Surrogate-model predictions

ML-estimated HSE06 run on α-Al2O3, 1NN complex of substitutional P on the Al site with Nb occupying one Al site finished: fixed-charge binding energy for Nb_Al(-1) + P_Al(-4) → Nb_Al–P_Al(-5) = 1.02 eV
ML-estimated HSE06 run on HfO2 (Pca21), Mg_Hf-P_O pair finished: defect-pair binding energy for Mg_Hf(-2) + P_O(+5) → Mg_Hf–P_O(+3) = 3.67 eV
ML-HSE06 run on 4H-SiC, single O atom replacing Si and an extra Mn atom between lattice sites side by side finished: binding energy evaluated at mid-gap = 2.45 eV
estimated HSE06 run on wurtzite GaN (P63mc), Sr on the Ga sublattice next to substitutional Cd on the Ga site finished: stabilization energy of the pair in Cd_Ga(-1) + Sr_Ga(-1) → Cd_Ga–Sr_Ga(-2) = -0.48 eV
estimated HSE06 run on Hf0.5Zr0.5O2 in hafnia's polar orthorhombic form, with Hf and Zr in alternate (001) planes, complex of B on the Hf site and a Cr_i interstitial finished: energy gain upon B_Hf(-1) + Cr_i(+3) → B_Hf–Cr_i(+2) = 2.59 eV
ML-predicted HSE06 run on wurtzite AlN, nearest-neighbour configuration of an extra Be atom between lattice sites and Cl occupying one N site finished: binding energy (positive if they attract) (Cl_N(+2) + Be_i(0) → Cl_N–Be_i(+2)) = 0.47 eV